Estimates for ideal, clean interfaces

We ran surrogate r2SCAN+rVV10 on AlB2-type YSi₂(10-11) on fcc Ag(110) and found that its interfacial work of separation is 1.59 J/m2.

When monoclinic Ni₃Sn₄(20-1) on orthorhombic V₃B₄(110) is calculated with surrogate r2SCAN+rVV10, the interfacial work of separation is 3.18 J/m2.

We ran surrogate r2SCAN+rVV10 on hexagonal YCu₅(11-21) on hexagonal ScB₂(10-11) and found that its interfacial work of separation is 3.02 J/m2.

We ran surrogate r2SCAN+rVV10 on monoclinic MoO₂(010) on cubic SrCl₂(111) (remark: this method failed a lab check: work of separation) and found that its interfacial work of separation is 0.6 J/m2.

When cubic Fe(100) on hexagonal MgB₂(10-11) is calculated with surrogate r2SCAN+rVV10, the interfacial work of separation is 3.98 J/m2.

When cubic ScAl₃(100) on cubic SrS(100) is calculated with surrogate r2SCAN+rVV10 (remark: this method failed a lab check: work of separation), the interfacial work of separation is 1.22 J/m2.

We ran surrogate r2SCAN+rVV10 on Cmcm YGe(010) on P6/mmm MgB2(10-11) and found that its interfacial work of separation is 2.32 J/m2.

We ran surrogate r2SCAN+rVV10 on La(111) on HfO2(−111) (baddeleyite structure) (remark: this method failed a lab check: a work of adhesion's change between two substrates) and found that its interfacial work of separation is 1.6 J/m2.

We ran surrogate r2SCAN+rVV10 on tetragonal Mn₂Au(001) on WC-type MoP(10-11) and found that its interfacial work of separation is 3.52 J/m2.

When Im-3m Li(110) on Im-3m Ir3Ge7(110) is calculated with surrogate r2SCAN+rVV10, the interfacial work of separation is 2.23 J/m2.

When orthorhombic CoGe₂(111) on hexagonal MnSb(10-10) is calculated with surrogate r2SCAN+rVV10, the interfacial work of separation is 1.71 J/m2.

We ran surrogate r2SCAN+rVV10 on P-6m2 MoP(10-10) on R-3m Bi2Te3(0001) (remark: this method failed a lab check: work of separation) and found that its interfacial work of separation is 0.53 J/m2.

We ran surrogate r2SCAN+rVV10 on Pmmn TaNi3(010) on R-3m RbHoS2(0001) (remark: this method failed a lab check: work of separation) and found that its interfacial work of separation is 0.46 J/m2.

We ran surrogate r2SCAN+rVV10 on bcc Nb(100) on cubic InAs(100) (remark: this method failed a lab check: work of separation) and found that its interfacial work of separation is 3.07 J/m2.

We ran surrogate r2SCAN+rVV10 on B2 HoRh(110) on orthorhombic Pt₂Ge₃(100) and found that its interfacial work of separation is 3.03 J/m2.

When fcc Ag(110) on tetragonal TaAs(101) is calculated with surrogate r2SCAN+rVV10, the interfacial work of separation is 1.87 J/m2.

When rhombohedral BaNiF₆(11-20) on rhombohedral RbErS₂(10-14) is calculated with surrogate r2SCAN+rVV10, the interfacial work of separation is 0.82 J/m2.

When Au(001) on top of ZrC(110) is calculated with surrogate r2SCAN+rVV10 (remark: this method has passed no lab check, and failed one on pairs that react), the interfacial work of separation is 3.03 J/m2.

When I4/mmm Pt2Si(100) on P63/mmc Zr(10-10) is calculated with surrogate r2SCAN+rVV10, the interfacial work of separation is 4.31 J/m2.

When Au(001) on WB(110) (α-MoB structure) is calculated with surrogate r2SCAN+rVV10 (remark: this method has passed no lab check, and failed one on pairs that react), the interfacial work of separation is 2.55 J/m2.

We ran surrogate r2SCAN+rVV10 on TaN(10-10) [P-62m] on fcc Ag(100) and found that its interfacial work of separation is 2.61 J/m2.

We ran surrogate r2SCAN+rVV10 on hexagonal CuS(0001) on fcc Au(110) and found that its interfacial work of separation is 1.59 J/m2.

We ran surrogate r2SCAN+rVV10 on pyrite-type PdAs₂(110) on orthorhombic CuTe(001) and found that its interfacial work of separation is 0.41 J/m2.

We ran surrogate r2SCAN+rVV10 on rhombohedral LaCuO₃(01-12) on hexagonal Ta₅N₆(10-10) and found that its interfacial work of separation is 7.34 J/m2.